orthorhombic La3P2S(123) slab (Immm, #71) by ML-r2SCAN+rVV10 → E_vac − EF 2.72 eV
orthorhombic TlGaSbAs (Pca21, #29) by ML-HSE06 → estimated VBM–CBM gap 0.06 eV
monoclinic LuMg2SbO6 (C2/m, #12), O self-interstitial, at the defect's most favorable μ limit by ML-r2SCAN with HSE06 band edges (remark: further charges may be stable) → formation energy with the Fermi level at midgap 2.72 eV
triclinic bismuth titanium tungsten oxide (Bi6Ti3WO18) (P1, #1) by ML-G0W0 with spin-orbit coupling → estimated VBM–CBM gap 3.57 eV
rhombohedral tantalum silicide (Ta4Si3) (R3m, #160) by ML-PBEsol + SOC → electrical resistivity at 300 K 98 μΩ cm
orthorhombic LiY2Mg2AlB12 (Pnma, #62) by ML-r²SCAN → bulk modulus 164 GPa
monoclinic K4Sr2GeP4(010) slab (Cc, #9) by ML-r²SCAN → ionization energy 2.08 eV
RbLiBaF4 (Cmcm), (130) surface by ML-r²SCAN → ionization energy 6.55 eV
hexagonal strontium aluminum phosphide (SrAl2P2) (P63/mmc, #194), (10-11) surface by ML-r2SCAN+rVV10 → ionization energy 3.20 eV
amorphous Sb57Ge43 oxide by ML-r2SCAN+rVV10 (remark: a learned potential made the glass) → formation energy per atom (E_form) -1.51 eV/atom
HfAlNbOx glass (Hf:Al:Nb = 47:42:11) by ML-r2SCAN with HSE06's shift (remark: a learned potential made the glass; this method failed a lab check) → estimated Tauc optical gap 4.47 eV
KTaO3/NaSbO3 on CaSnO3(001) by an ML model of a dielectric-dependent hybrid + SOC (remark: this method failed a lab check) → conduction-band edge of NaSbO3 above that of KTaO3 -1.10 eV